Estimates for ideal, clean interfaces

At the surrogate r2SCAN+rVV10 level, P63/mmc Ti2AlN(0001) on I4mm BaSrTi2O6(110) [perovskite (100)] (remark: this method failed a lab check: work of separation) shows a work per unit area to separate the interface into two free surfaces of 3.2 J m⁻². According to surrogate r2SCAN+rVV10, HfSe₃(10-1) deposited on Sr₂GeSe₄(100) has a work per unit area to separate the interface into two free surfaces of 0.4 J m⁻². According to surrogate r2SCAN+rVV10, I4/mmm Gd2BiO2(001) on I4/mcm SrS2(001) (remark: this method failed a lab check: work of separation) has a work per unit area to separate the interface into two free surfaces of 3.3 J m⁻². At the surrogate r2SCAN+rVV10 level, I41/amd YSi2(103) on R-3m Ti5Al2C3(0001) shows a work per unit area to separate the interface into two free surfaces of 3.6 J m⁻².